At the ML-r2SCAN meta-GGA level, Mn2GaCr3Se8 (R-3m) shows an estimated band gap of 0.51 eV.
According to ML-r²SCAN+rVV10, Sn₂₀H₂₀MnN₂O₈ (P1̄) has a bulk modulus of 18.4 GPa.